Calculated results with some random noise added

α-Al2O3, N on O's site next to a vacancy of Al by approximate HSE06 (remark: N_O–v_Al can rearrange into a lower defect) => position of the 0/-1 level above the VBM 2.77 eV
monoclinic HfO2, +1 state of interstitial Ru atoms, unpaired electrons: 1 by approximate r2SCAN => migration energy (within the (1 0 0) plane) 3.54 eV